Neural-network predictions.

With ML-r2SCAN, we obtain for La4RuGe3 (Pmm2, #25) a reflectivity at 450 nm of 48.1 %. With ML-r2SCAN, we obtain for Ti3Ni7Pd14Se15 (C2/c, #15) a reflectivity at 450 nm of 46.5 %. Calculations on Sc4Nb3Si (Pmm2, #25) with ML-r2SCAN yield a reflectivity at 450 nm of 52.4 %. Calculations on Zn2Fe3SnPd6 (R3, #146) with ML-r2SCAN yield a reflectivity at 450 nm of 53.2 %. Calculations on Sc6Cu5Ag (P4mm, #99) with ML-r2SCAN yield a reflectivity at 450 nm of 32.9 %. With ML-r2SCAN, we obtain for RhSiAuSn (F-43m) a reflectivity at 450 nm of 54.8 %. Calculations on La2Ge4InGa3 (P-4m2, #115) with ML-r2SCAN yield a reflectivity at 450 nm of 61.6 %. Calculations on Hf3Sc4Ga4 (Immm) with ML-r2SCAN yield a reflectivity at 450 nm of 46.8 %. With ML-r2SCAN, we obtain for Hf12TiMnGa5Rh5 (Cmce) a reflectivity at 450 nm of 50.1 %. With ML-r2SCAN, we obtain for Ag2Mg3Al2 (C2/m, #12) a reflectivity at 450 nm of 77.7 %. With ML-r2SCAN, we obtain for La2NiPt4Sn3 (P-4m2, #115) a reflectivity at 450 nm of 42.9 %. Calculations on U4Os7Si6 (Im-3m, #229) with ML-r2SCAN yield a reflectivity at 450 nm of 52.6 %. Calculations on Cr4Au (I4/m, #87) with ML-r2SCAN yield a reflectivity at 450 nm of 53.1 %. Calculations on Hf10Al2NiTe10As (C2/m, #12) with ML-r2SCAN+rVV10 yield a reflectivity at 450 nm of 38.0 %. With ML-r2SCAN, we obtain for Co2AlGe (P4/mmm, #123) a reflectivity at 450 nm of 45.3 %. With ML-r2SCAN, we obtain for TiVReOs (F-43m) a reflectivity at 450 nm of 61.4 %. With ML-r2SCAN, we obtain for Mg12Cu2Zn7 (P-3, #147) a reflectivity at 450 nm of 83.3 %. With ML-r2SCAN, we obtain for BaAu2IrAl (I-4m2, #119) a reflectivity at 450 nm of 52.1 %. With ML-r2SCAN, we obtain for Rh5CuAl6 (Immm, #71) a reflectivity at 450 nm of 39.4 %. Calculations on Ti8Hg4C3N3 (Pmc21) with ML-r2SCAN yield a reflectivity at 450 nm of 47.1 %. Calculations on IrPd12Pt3 (P4/mmm) with ML-r2SCAN yield a reflectivity at 450 nm of 69.0 %. With ML-r2SCAN+rVV10, we obtain for Mg2GaBiSb (Pmmn, #59) a reflectivity at 450 nm of 57.9 %. Calculations on MoCoPt6 (C2/m) with ML-r2SCAN yield a reflectivity at 450 nm of 68.5 %. Calculations on HfIr2Zn (P4/mmm, #123) with ML-r2SCAN yield a reflectivity at 450 nm of 51.0 %. With ML-r2SCAN, we obtain for SrLa2Rh2 (I4/mmm, #139) a reflectivity at 450 nm of 48.5 %. With ML-r2SCAN, we obtain for TeCaRu2Si2 (P6/mmm) a reflectivity at 450 nm of 42.2 %. Calculations on Mg2NiPt (Fm-3m, #225) with ML-r2SCAN yield a reflectivity at 450 nm of 57.7 %. With ML-r2SCAN, we obtain for RhIr4Zn (C2/m, #12) a reflectivity at 450 nm of 70.7 %. With ML-r2SCAN, we obtain for HfNb4Zn (P-31m, #162) a reflectivity at 450 nm of 53.8 %. With ML-r2SCAN, we obtain for BaSrAg4 (P6/mmm, #191) a reflectivity at 450 nm of 56.3 %. With ML-r2SCAN, we obtain for Ca3RhMg (P-3m1, #164) a reflectivity at 450 nm of 50.6 %. With ML-r2SCAN, we obtain for Al2GeSb3Ru6 (Pc, #7) a reflectivity at 450 nm of 45.5 %.